# Neural-network predictions for possibly hypothetical materials

Within ML-HSE06 with spin-orbit coupling where it matters, averaged at 300 K, cubic Ba2 Ra1 Se1 Te2 (I-43m) (carriers: both) is found to have a ⟨mh*⟩ (HSE06) of 0.84 m0.
trigonal Ir2 Ru8 Sc12 Zr1 (P-3m1) was studied in ML-PBEsol, where its predicted band gap equals 0.00 eV.